None of the values below was calculated or measured; each is a machine-learned estimate of what the named method would yield. Some random noise has been added.

Q: What is the ML-HSE06 overall binding energy for a cluster of one Sb and one S substituted next to a vacancy in Si (Fd-3m) (remark: all defects neutral)? A: 4.21 eV.
For reference, the ML-HSE06 neutral-pair binding energy (positive when the pair is more stable than its separate neutral parts) for the Ga-on-Ge substitution paired with the Zr_i defect at nearest-neighbour distance in SiGe (F-43m) is 1.76 eV.
For the neutral-state binding energy of Re on the Ge sublattice immediately neighbouring Be occupying one Ge site in SiGe, ML-HSE06 yields 0.2 eV.
Using ML-HSE06, we find that the defect-pair binding energy (all species neutral, positive for attraction) for the nearest-neighbour configuration of the Li-on-Ge substitution and the N-on-Ge substitution in SiGe is 1.2 eV.
System: the Mo_i defect directly beside Ge substituting for Si in Si (Fd-3m); functional: ML-HSE06; pair binding energy (energy of the isolated neutral defects minus that of the neutral pair): 0.0 eV.
ML-HSE06 binding energy for the first-neighbour pair formed by the Be_Si substitutional defect and W at an interstitial site in silicon (remark: all defects neutral): 2.27 eV.
